Estimates for ideal, clean interfaces

formula  theory  remark  work of separation [J/m²]
cubic ZrIr3(111) grown on trigonal Se(10-10)  ML-predicted r2SCAN+rVV10  this method failed a lab check: work of separation  3.02
rhombohedral MoB2(10-11) grown on α2-Ti3Al(10-10)  ML-predicted r2SCAN+rVV10  -  5.48
α-Pt2Si(101) grown on orthorhombic ZrPtGe(001)  ML-predicted r2SCAN+rVV10  -  3.61
Pa-3 RuSe2(100) on F-43m GaSb(100)  ML-predicted r2SCAN+rVV10  -  1.41
tetragonal TaO2(110) grown on orthorhombic PtGe(011)  ML-predicted r2SCAN+rVV10  -  1.15
tetragonal VNi3(112) grown on cubic C(111)  ML-predicted r2SCAN+rVV10  this method failed a lab check: work of separation  5.75
cubic ZnS(111)B grown on rhombohedral NaErS2(0001)  ML-predicted r2SCAN+rVV10  -  0.83
tetragonal TiSb2(101) grown on tetragonal Mn2Au(001)  ML-predicted r2SCAN+rVV10  -  2.41
fcc Cu(111) grown on cubic ScPt(111)  ML-predicted r2SCAN+rVV10  -  2.95
Fd-3m LaMg2(111) on P63/mmc Ti2AlC(0001)  ML-predicted r2SCAN+rVV10  -  2.88
hexagonal Ni3N(10-11) grown on hexagonal Re(0001)  ML-predicted r2SCAN+rVV10  -  4.73
cubic HoTe(100) grown on WC-type MoP(10-10)  ML-predicted r2SCAN+rVV10  -  1.67